Machine-learning estimates, not calculations

crystal & theory & remark & work of separation [J m⁻²] \\
\hline
Nb4N5(100) deposited on hexagonal Co(10-10) & surrogate r2SCAN+rVV10 & - & 2.49 \\
NiB(010) deposited on PbS(110) & surrogate r2SCAN+rVV10 & this method failed a lab check: work of separation & 1.12 \\
Im-3m Nb(110) on Pnma Sr2Sn(101) & surrogate r2SCAN+rVV10 & this method failed a lab check: work of separation & 1.83 \\
TmTl(111) deposited on CaIn2P2(0001) & surrogate r2SCAN+rVV10 & this method failed a lab check: work of separation & 1.91 \\
Cu2SnTe3(101) deposited on CoSi2(111) & surrogate r2SCAN+rVV10 & - & 1.49 \\
Ta2B(211) deposited on YbHg(100) & surrogate r2SCAN+rVV10 & - & 2.64 \\
Co2FeAl(100) deposited on TmMg(100) & surrogate r2SCAN+rVV10 & - & 3.66 \\
R-3m PtCoO2(0001) on C2/m CoGe(100) & surrogate r2SCAN+rVV10 & - & 4.8 \\